# Values estimated by a neural network for materials that may not exist (not calculations)

[ML-DFT-HSE06] AlMg2AgSe4 (I-42m, No. 121), Mn_Mg (remark: further charges may be stable): (0/+) charge transition level above the VBM = 0.01 eV
[ML-DFT-HSE06] SrCa4P8 (C2/m), Se on P's site (remark: further charges may be stable): (0/+) charge transition level above the VBM = 1.39 eV
[ML-DFT-HSE06] Sn2InBi3Se8 (C2/m, No. 12), Cu_i (remark: further charges may be stable): (0/+) charge transition level above the VBM = 0.63 eV
[ML-r²SCAN with HSE06 band edges] BN (P63mc), interstitial H (remark: further charges may be stable): (0/+) charge transition level above the VBM = 3.69 eV
[ML-DFT-HSE06] SrO2 (Pnma), P on O's site (remark: further charges may be stable): (0/+) charge transition level above the VBM = 1.44 eV
[ML-r²SCAN+rVV10 with HSE06 band edges] GeSiS3 (P21/c, No. 14), vanadium on the Ge site (remark: further charges may be stable): (0/+) charge transition level above the VBM = 0.76 eV
[ML-r²SCAN with HSE06 band edges] NbGdBa2O6 (Fm-3m, No. 225), Va_Ba (remark: further charges may be stable): (0/+) charge transition level above the VBM = 0.72 eV